Values estimated by a neural network for possibly hypothetical materials

Crystal	Space group	Case	Functional	Remark	Result
trigonal Cd$_3$NiNb$_2$O$_9$	P$\bar{3}$m1	(01$\bar{1}$2) slab, from the bulk band edges	ML-r²SCAN+U	-	ionization potential 6.40 eV
La6Sn2FrF	Fm-3m	-	ML-r²SCAN+rVV10	-	bulk modulus 46.1 GPa
tetragonal Cd$_4$BeSe$_5$	I$\bar{4}$	point defect Ir$_{\mathrm{Cd}}$, under the most favorable growth conditions for the defect	ML-r²SCAN+rVV10 with HSE06 band edges	further charges may be stable	formation energy with Fermi level in mid gap 2.10 eV
cubic barium oxide	Fm$\bar{3}$m	point defect Li$_{\mathrm{i}}$	ML-r²SCAN with HSE06 band edges	further charges may be stable	transition level above valence band (+1/0) 3.32 eV
monoclinic calcium metaborate	Cc	-	ML-DFT-HSE06	-	estimated band gap 7.72 eV
SrF$_2$(110) [Fm$\bar{3}$m] grown on GeSe(001) [Pnma]	-	-	ML-r²SCAN+rVV10	this method failed a lab check	work of separation 0.29 J/m²
amorphous Hf67Ta18Si15 oxide	-	-	ML-r²SCAN with HSE06's shift	a learned potential made the glass; this method failed a lab check	estimated Tauc gap 5.11 eV
ZrRu3C	Pm-3m	-	ML-DFT-r2SCAN	-	formation energy -0.35 eV/atom